monoclinic CsLiV8Mo2O27 (#4)
functional: ML-r²SCAN
electronic dielectric permittivity ε_el (r2SCAN meta-GGA): 4.16

monoclinic Al2Ge2S7 (#10)
functional: ML-r²SCAN
electronic dielectric permittivity ε_el (r2SCAN meta-GGA): 5.06

tetragonal germanium disulfide (#122)
functional: ML-HSEsol
ion-clamped dielectric constant: 5.12

ScNi2SbO6 (R3)
functional: ML-HSE06, on the structure from r2SCAN+U
electronic contribution to the relative permittivity at the HSE06 level: 4.20